Calculated results with some random noise added

At the approximate HSE06 level, the Sc_Hf substitutional defect with Lu occupying one Hf site as its nearest neighbour in monoclinic HfO2 shows a transition level for 0/-2 relative to the VBM of 1.14 eV. According to approximate HSE06, Sc at a Hf site paired with W substituting for Hf in Hf0.5Zr0.5O2 in hafnia's polar orthorhombic form, with Hf and Zr in alternate (001) planes has a ε(-1/-2) referenced to the valence band edge of 4.53 eV. According to approximate r2SCAN, interstitially diffusing Cl carrying total charge +1 in Si in Fd-3m (diamond-cubic) (remark: The program warned of excitonic_instability at the lowest form or on the highest hop, so an electronic state may not be the lowest; At the highest saddle the closed shell isn't the lowest electronic state) has a rate-limiting migration barrier (in all three dimensions) of 2.17 eV. According to approximate HSE06, substitutional Zn on the Al sublattice next to a Cu atom at an interstitial site in α-Al2O3 in R-3c (remark: Zn_Al–Cu_i can rearrange into a lower defect) has a binding energy of the complex formed via Zn_Al(-1) + Cu_i(+2) → Zn_Al–Cu_i(+1) of 1.34 eV.